Machine-learning estimates, not calculations

{"compound": "orthorhombic HfO2", "space_group": "Pca2_1, No. 29", "system": "substitutional phosphorus impurity at the oxygen site complexed with a substitutional tantalum impurity at the hafnium site (P_O–Ta_Hf)", "method": "ML-HSE06 hybrid DFT", "remark": "shallow levels aren't counted", "E(0/+2) - E_VBM [eV]": 2.35}